Surrogate-model predictions

Within estimated r2SCAN+rVV10, Li2S(110) (Fm-3m) on CaSnO3(10-14) (R-3) is found to have a work of separation per unit area of 1.37 J/m^2.

Within estimated r2SCAN+rVV10, Ac(111) (Fm-3m) on Cu3Al(001) (Pmmn) is found to have a work of separation per unit area of 2.51 J/m^2.

CuAu(101) on Hf-ended SrHfO3(010) (orthorhombic perovskite structure) was studied in estimated r2SCAN+rVV10 (remark: this method failed a lab check: a work of adhesion's change between two substrates), where its interface separation energy equals 1.11 J/m^2.

MgSe2(110) (Pa-3) on NaAlF4(010) (Cmcm) was studied in estimated r2SCAN+rVV10, where its work of separation per unit area equals 0.22 J/m^2.

BaSrTi2O6(110) (I4mm) [perovskite (100)] on Cu2CdSnS4(001) (I-42m) was studied in estimated r2SCAN+rVV10, where its work of separation per unit area equals 0.88 J/m^2.

FePt(101) (P4/mmm) on CaO2(001) (I4/mmm) was studied in estimated r2SCAN+rVV10 (remark: this method failed a lab check: work of separation), where its work of separation per unit area equals 3.72 J/m^2.

I4/mmm In(001) on Pm-3m VTc(110) was studied in estimated r2SCAN+rVV10, where its work of separation per unit area equals 2.91 J/m^2.

Within estimated r2SCAN+rVV10, the interface between V(110) and Si-terminated RuSi(111) (caesium chloride type) (remark: this method has passed no lab check, and failed one on pairs that react) is found to have an interface separation energy of 4.5 J/m^2.

Within estimated r2SCAN+rVV10, R-3m PdCoO2(0001) on P-421c Pd4S(110) is found to have a work of separation per unit area of 3.83 J/m^2.

the interface between Mo(110) and C-terminated Ti3AlC(001) (antiperovskite type) was studied in estimated r2SCAN+rVV10 (remark: this method has passed no lab check, and failed one on pairs that react), where its interface separation energy equals 4.38 J/m^2.

MoO2(100) (P42/mnm) on NbIr3(111) (Pm-3m) was studied in estimated r2SCAN+rVV10, where its work of separation per unit area equals 2.65 J/m^2.

V3B2(100) (P4/mbm) on CuSbS2(001) (Pnma) was studied in estimated r2SCAN+rVV10 (remark: this method failed a lab check: work of separation), where its work of separation per unit area equals 3.3 J/m^2.

LaZn(100) (Pm-3m) on Cu2CdGeTe4(001) (I-42m) was studied in estimated r2SCAN+rVV10 (remark: this method failed a lab check: work of separation), where its work of separation per unit area equals 2.13 J/m^2.

Within estimated r2SCAN+rVV10, the interface between La(001) and Sc-terminated ScB2(0001) (aluminium diboride type) (remark: this method has passed no lab check, and failed one on pairs that react) is found to have an interface separation energy of 1.9 J/m^2.

Within estimated r2SCAN+rVV10, the interface between CoAl(110) and ZnO(10−10) (wurtzite type) (remark: this method failed a lab check: a work of adhesion's change between two substrates) is found to have an interface separation energy of 1.64 J/m^2.

Within estimated r2SCAN+rVV10, MoO2(100) (P42/mnm) on YScO3(110) (Pnma) (remark: this method failed a lab check: work of separation) is found to have a work of separation per unit area of 1.6 J/m^2.

IrGe(011) (Pnma) on Bi2Se3(0001) (R-3m) was studied in estimated r2SCAN+rVV10 (remark: this method failed a lab check: work of separation), where its work of separation per unit area equals 0.6 J/m^2.

Within estimated r2SCAN+rVV10, CaS(100) (Fm-3m) on B4C(010) (Cm) is found to have a work of separation per unit area of 1.1 J/m^2.

Within estimated r2SCAN+rVV10, the interface between In(101) and CeO2(110) (fluorite type) (remark: this method failed a lab check: a work of adhesion's change between two substrates) is found to have an interface separation energy of 1.28 J/m^2.

NdSe(100) (Fm-3m) on BaAg2(011) (Imma) was studied in estimated r2SCAN+rVV10, where its work of separation per unit area equals 0.71 J/m^2.

Fm-3m LaH2(111) on P6/mmm TiB2(0001) was studied in estimated r2SCAN+rVV10, where its work of separation per unit area equals 3.27 J/m^2.

Within estimated r2SCAN+rVV10, F-43m InAs(100) on P42/mnm MgH2(110) is found to have a work of separation per unit area of 0.62 J/m^2.

Au(110) (Fm-3m) on ZnF2(110) (P42/mnm) was studied in estimated r2SCAN+rVV10 (remark: this method failed a lab check: work of separation), where its work of separation per unit area equals 0.54 J/m^2.

Within estimated r2SCAN+rVV10, SrMg(110) (Pm-3m) on Nb3Se4(10-10) (P63/m) is found to have a work of separation per unit area of 1.38 J/m^2.